## CeYO$_3$ in No. 62
ML-r2SCAN+U and HSE06 results
high-frequency polarizability α$_∞$: 9.3 Å³ per formula unit

## Sr$_2$MgCO$_6$ in No. 11
ML-r2SCAN+SOC results
valence-band spin splitting: 0.00 meV

## SbCo$_3$Te$_6$ in No. 2
ML-r2SCAN+rVV10 results
net magnetization: 0.010 μ_B/atom

## cubic BaTe(100)/orthorhombic ZrTe$_5$(010) interface
ML-r2SCAN+rVV10 results
minimum distance across the interface d$_{min}$: 3.66 angstrom

## Mn$_2$Pd$_9$Ga in No. 123
ML-r²SCAN results
elastic stiffness C66: 79.5 GPa

## Mg$_2$CrSbO$_6$ in No. 14
ML-r2SCAN+U results
estimated logarithmic volume derivative of the minimum direct bandgap: -4.24 eV

## NaGeO(OH)$_3$ in No. 148
ML-r2SCAN+rVV10 shifted to the HSE06 gap results
photon energy at which the direct absorption coefficient reaches 10 μm⁻¹: 6.93 eV

## Ac3HoSn3Au4S11 in P21/m, monoclinic
ML-r2SCAN+SOC results
remark: 4f levels left out
r2SCAN+SOC band gap: 1.24 eV